Neural-network predictions for real and hypothetical materials

Formula & Functional & Remark & Formation energy [eV/atom] \\
\hline
amorphous Si40Mg34Al26 oxide & ML-r2SCAN+rVV10 & a learned potential made the glass & -3.04 \\
(Ta2O5)0.418(SiO2)0.426(SrO)0.156 glass & ML-r2SCAN+rVV10 & a learned potential made the glass & -3.06 \\
N66O34 glass (at.%, density 2.209 g/cm³) & ML-r2SCAN+rVV10 & a learned potential made the glass & -0.24 \\
(Al2O3)0.515(TiO2)0.485 glass & ML-r2SCAN+rVV10 & a learned potential made the glass & -3.25 \\
non-crystalline Co35Ca23Ga16B26 (at.%) & ML-r2SCAN & a learned potential made the glass & -0.08 \\
(SiO2)0.551(TiO2)0.368(P2O5)0.054(Sc2O3)0.027 glass & ML-r2SCAN+rVV10 & a learned potential made the glass & -3.03 \\
Ge24Te55Se21 glass (at.%) & ML-r2SCAN+rVV10 & a learned potential made the glass & 0.00 \\
Hf0.78Zr0.22O1.825N0.117 glass & ML-r2SCAN+rVV10 & a learned potential made the glass & -3.58 \\
(HfO2)0.582(Nb2O5)0.158(La2O3)0.108(WO3)0.152 glass & ML-r2SCAN+rVV10 & a learned potential made the glass & -3.31 \\
amorphous Si69Nb31 oxynitride with 24% N & ML-r2SCAN+rVV10 & a learned potential made the glass & -2.40 \\
Zr0.9Ba0.1O0.316N1.056 glass & ML-r2SCAN+rVV10 & a learned potential made the glass & -2.13 \\
amorphous Sc9Ge9Hf82 & ML-r2SCAN+rVV10 & a learned potential made the glass & -0.04 \\
Ga22Mg21Se57 glass (at.%) & ML-r2SCAN+rVV10 & a learned potential made the glass & -0.86 \\
Sc0.61La0.39O0.896N0.403 glass & ML-r2SCAN+rVV10 & a learned potential made the glass & -3.06 \\
Si0.48Hf0.33B0.19O1.766N0.093 glass & ML-r2SCAN+rVV10 & a learned potential made the glass & -3.00 \\
(TeO2)0.7(GeO2)0.3 glass & ML-r2SCAN+rVV10 & a learned potential made the glass & -1.28 \\
(SiO2)0.845(B2O3)0.043(ZrO2)0.086(Al2O3)0.027 glass & ML-r2SCAN+rVV10 & a learned potential made the glass & -2.99 \\
Ca12Ge33P9S46 glass (at.%) & ML-r2SCAN+rVV10 & a learned potential made the glass & -0.50 \\
(In2O3)0.439(HfO2)0.36(WO3)0.201 glass & ML-r2SCAN+rVV10 & a learned potential made the glass & -2.39 \\
B0.5Si0.45Al0.05O0.625N0.733 glass & ML-r2SCAN+rVV10 & a learned potential made the glass & -1.72 \\
60HfO$_{2}$-40ZnO glass (mol%) & ML-r2SCAN+rVV10 & a learned potential made the glass & -3.05 \\
Al0.62Si0.38O1.229N0.307 glass & ML-r2SCAN+rVV10 & a learned potential made the glass & -2.68 \\
amorphous Ta43Zr32Si25 oxide & ML-r2SCAN+rVV10 & a learned potential made the glass & -3.18 \\
amorphous In60Zn26Sn14 oxide & ML-r2SCAN+rVV10 & a learned potential made the glass & -1.72 \\